Estimates, from a fitted model

ML-estimated hardness [GPa]:
Pd$_{0.8}$Co$_{0.2}$: 1.58
AlFeNiSn: 5.3
YCoB$_{4}$: 20.6
Na$_{5}$In$_{7}$Fe$_{3}$Te$_{16}$: 1.30
CeHg3: 1.34
TiGeO$_{4}$: 11.1
Ni$_{0.5}$Co$_{0.5}$Ag$_{0.01}$Sb$_{0.98}$OS$_{0.01}$: 7.9
HfBr (Cmcm, orthorhombic): 2.68
SnCoPIn: 4.41
Ti$_{0.1}$Hf$_{0.9}$C: 28.8
Gd$_{4}$B: 1.73
ScRh$_{3}$B$_{0.7}$C$_{0.3}$: 8.9
Zr5Rh3N0.03C0.27: 6.2
CrAl$_{4}$: 4.77
Hf$_{3}$Ru$_{0.1}$Si$_{1.9}$: 11.3
Ta$_{5}$GeZr$_{2}$: 9.4
GdH$_{12}$: 1.63
Ti$_{2}$GaO: 3.91
CaRh3C: 4.39
VCr2N2 (Cmcm): 12.7
P$_{2}$S$_{5}$: 0.89
Mn$_{2}$N: 9.2
Pr$_{3.92}$Gd$_{0.08}$Co$_{2}$In$_{0.985}$Ge$_{4}$: 4.98
HNiSi$_{2}$ (Amm2, orthorhombic): 7.2
SiGeMo: 9.4
Ba10Ti3AgBiS18: 2.39
HoGa$_{5}$Co: 3.87
TaNi$_{5}$: 5.2
Lu3Ga5O12: 14.7